Estimates, from a fitted model

# ML-estimated shear modulus [GPa]; ML-estimated volume per atom [Å³]
Si0.05Ge0.95S2 is 15 24.4
Mg3Sc4Co2 intermetallic (P2/m, no. 10) is 31 20.2
Fe5Pr2Si4 (iron praseodymium silicide) is 73 15.56
Nb2P0.29As0.71C is 130 13.86
Sn4Co3 intermetallic is 60 17.45
Zn0.59Mg0.41Se (zinc magnesium selenide) (P63mc, no. 186) is 22 23.9
Ta6Co23 intermetallic is 90 12.17
Mo2.15Al1.85 intermetallic is 110 14.99
Zn0.05Mg0.95Te6O13 is 29 14.30
SnHg2GeAs4 is 27 26.0
CaB2N2 is 74 11.25
Tm2CaAl2O7 (thulium calcium aluminum oxide) is 110 10.75
Lu2SrGa2O7 (lutetium strontium gallium oxide) is 71 12.61
HgH4N10C5 is 8 11.62
C2SiZr3 is 120 14.82
Nb0.97B0.03 (niobium boride) is 36 17.77